Surrogate-model predictions

compound & space group & case & functional & remark & result \\
\hline
o-hafnia & Pca2$_1$ & Zr$_{Hf}$–Lu$_{Hf}$ pair & ML-predicted DFT-HSE06 & shallow levels aren't counted & (0/-) CTL above the VBM 0.56 eV \\
GaN (gallium nitride) & - & Sb$_{Ga}$–C$_{N}$ pair & surrogate DFT-HSE06 & - & association energy for neutral pair from neutral constituents (energy cost of separating the pair) 3.96 eV \\
4H-SiC & P63mc & Ge on Si's site next to Sn on C's site & ML-DFT-HSE06 & - & association energy for (Ge$_{Si}$-Sn$_{C}$)$^{×}$ formed from Ge$_{Si}^{×}$ + Sn$_{C}^{×}$ (energy cost of separating the pair) -0.18 eV \\
Si (silicon) & - & Cr$_{i}$–Ti$_{Si}$ pair & estimated DFT-HSE06 & - & association energy for (Ti$_{Si}$-Cr$_{i}$)$^{•}$ formed from Ti$_{Si}^{×}$ + Cr$_{i}^{•}$ (energy cost of separating the pair) 0.34 eV \\
monoclinic zirconium dioxide & P2$_1$/c & C$_{i}$–Hf$_{Zr}$ pair & ML-predicted DFT-HSE06 & - & association energy for (Hf$_{Zr}$-C$_{i}$)$^{••••}$ formed from Hf$_{Zr}^{×}$ + C$_{i}^{••••}$ (energy cost of separating the pair) 0.15 eV \\
α-Al2O3 & R-3c & Li on Al's site next to Y on Al's site & ML-DFT-HSE06 & shallow levels aren't counted & (0/-) CTL above the VBM 1.4 eV \\
ZnTe (zinc telluride) & - & H diffusing interstitially, -1 charge state & ML-estimated DFT-r2SCAN & - & migration barrier 0.93 eV \\
InP (indium phosphide) & - & Be$_{i}$–Li$_{In}$ pair & surrogate DFT-HSE06 & - & association energy for neutral pair from neutral constituents (energy cost of separating the pair) 4.32 eV \\
BN & F-43m & Cd migration by the vacancy mechanism, zinc-blende, on B's site, paired with a vacancy of B, charge -4 & surrogate DFT-r2SCAN & - & migration barrier 3.24 eV \\
2H-tungsten diselenide & - & Ti$_{W}$–Mo$_{W}$ pair & ML-DFT-HSE06 & - & association energy for (Mo$_{W}$-Ti$_{W}$)$^{×}$ formed from Mo$_{W}^{×}$ + Ti$_{W}^{×}$ (energy cost of separating the pair) -0.09 eV \\
YF$_3$ (yttrium fluoride) & Pnma & vacancy-mediated As diffusion on the F sublattice, orthorhombic, -1 charge state & estimated DFT-r2SCAN & - & migration barrier 1.68 eV \\
2H-molybdenum disulphide & - & C$_{i}$–F$_{S}$ pair & estimated DFT-HSE06 & - & association energy for (F$_{S}$-C$_{i}$)$^{×}$ formed from F$_{S}^{×}$ + C$_{i}^{×}$ (energy cost of separating the pair) 1.63 eV \\